Machine-learning estimates, not calculations

ML-r2SCAN meta-GGA gives diffusion of the Hf_Si-v_Si complex in 4H-silicon carbide (-1 charge state) a migration barrier of 3.92 eV.